Within ML-r2SCAN+rVV10 with HSE06 band edges, TaC(100) (Fm-3m)/Ga2Te5(121) (I4/m) (remark: this method failed a lab check) is found to have an electron injection barrier of 0.61 eV.
Within ML-r2SCAN+U, the (110) surface plane of Cd4Fe4Si3GeO18 in C2/c, monoclinic is found to have a valence band maximum below the vacuum level of 6.43 eV.
Ba vacancy (Va_Ba) diffusion in BaCrTe4 in P21/c, monoclinic (ion charge: 2, path: the easiest) was studied in ML-HSE06 on a learned potential's paths, where its activation barrier for hopping equals 1.10 eV.
TiAl deposited on AlN(000-1) was studied in ML-r2SCAN, where its interface energy per unit area equals 1.69 J m⁻².